Crystal	Symmetry	Theory	Imaginary dielectric function ε_2 (interband only) at 1.5 eV
Pd-Au-Cu compound PdAu2Cu	P4/mmm	ML-r2SCAN	19.3
Cr-V-Al compound CrVAl6	P-6m2	ML-r2SCAN	28.2
YSc3Zn3Fe2Ag3	P63/m	ML-r2SCAN	22.0
Zn2InCl	Cmcm	ML-r2SCAN+rVV10	19.0
Y2Au3Al4Ge	P-4m2	ML-r2SCAN	18.6
Pt-Pd-Zn compound Pt5Pd2Zn	Pbam	ML-r2SCAN	35.0
Mg-La-Ir-Zn compound MgLaIr2Zn	Imm2	ML-r2SCAN	23.4
La4B2N5	C2/m	ML-r2SCAN	3.38
Li-Ir-Au compound LiIr3Au2	P63/mmc	ML-r2SCAN	34.4
Sc2Hf3Al	Cmmm	ML-r2SCAN	29.1
Pm3RhC4	Immm	ML-r2SCAN	15.0
lanthanum platinum copper germanide LaPtCuGe2	P2/m	ML-r2SCAN	14.3
copper iridium phosphide Cu2IrP	Amm2	ML-r2SCAN	22.7
strontium rhodium nitride SrRhN	P42/mmc	ML-r2SCAN	6.3
Mg4Ga2Al5	P2/m	ML-r2SCAN	34.7
CrP	P63/mmc	ML-r2SCAN	17.3
indium hafnium nitride In2Hf4N3	P-3m1	ML-r2SCAN	25.3
Ti2MoCr	Fm-3m	ML-r2SCAN	25.2
ZrTiV4Fe4B4	P31m	ML-r2SCAN	33.5
La-Ga-Cu compound La3Ga13Cu4	R3	ML-r2SCAN	44.5
Y3RhPtIn3Ni	P-6	ML-r2SCAN	19.8
lanthanum tin selenide La3Sn2Se2	R-3m	ML-r2SCAN	12.0
La-Mo-Pt-Zn compound La3MoPt2Zn3	P-62m	ML-r2SCAN	27.6
S-MgCuAl2	-	ML-r2SCAN	27.9